Surrogate-model predictions

[ML-r²SCAN+rVV10] hexagonal Ru(10-10)/cubic YPt3(100) junction: interface separation energy = 4.58 J/m2
[ML-r²SCAN+rVV10] interface between La(111) and TaN(001) (rock salt structure) (remark: this method has passed no lab check, and failed one on pairs that react): work of interfacial separation per unit area = 2.36 J/m2
[ML-r²SCAN+rVV10] tetragonal Hf3Si2(110)/cubic Ni3Ge(110) junction: interface separation energy = 5.55 J/m2
[ML-r²SCAN+rVV10] trigonal PtTe2(0001)/tetragonal Ga2Te5(100) junction (remark: this method failed a lab check: work of separation): interface separation energy = 0.29 J/m2
[ML-r²SCAN+rVV10] hexagonal ZrNi3(10-10)/cubic Cu(100) junction: interface separation energy = 3.95 J/m2
[ML-r²SCAN+rVV10] cubic TaC(100)/orthorhombic Rb2PtS2(001) junction (remark: this method failed a lab check: work of separation): interface separation energy = 0.43 J/m2
[ML-r²SCAN+rVV10] cubic Nb(100)/W(110) [Im-3m] junction: interface separation energy = 4.92 J/m2
[ML-r²SCAN+rVV10] cubic Ti3AlC(111)/rhombohedral Ga2O3(0001) junction (remark: this method failed a lab check: work of separation): interface separation energy = 2.64 J/m2
[ML-r²SCAN+rVV10] cubic Pt(111)/trigonal MgO2H2(0001) junction (remark: this method failed a lab check: work of separation): interface separation energy = 0.53 J/m2
[ML-r²SCAN+rVV10] tetragonal Nb5Te4(110)/cubic Ta(110) junction: interface separation energy = 2.31 J/m2
[ML-r²SCAN+rVV10] tetragonal NaMgAs(001)/cubic ZnGa2O4(100) junction: interface separation energy = 1.2 J/m2
[ML-r²SCAN+rVV10] orthorhombic PdF4(100)/monoclinic Te2O5(10-1) junction: interface separation energy = 0.92 J/m2
[ML-r²SCAN+rVV10] monoclinic Hf2Te(100)/monoclinic TaTe2(20-1) junction: interface separation energy = 1.15 J/m2
[ML-r²SCAN+rVV10] interface between Ca(001) and Sc2Si2O7(110) (thortveitite type) (remark: this method failed a lab check: a work of adhesion's change between two substrates): work of interfacial separation per unit area = 0.97 J/m2
[ML-r²SCAN+rVV10] orthorhombic YGe(010)/cubic Ag(111) junction: interface separation energy = 1.82 J/m2
[ML-r²SCAN+rVV10] orthorhombic HfGe2(001)/trigonal ThCu2P2(10-11) junction (remark: this method failed a lab check: work of separation): interface separation energy = 1.57 J/m2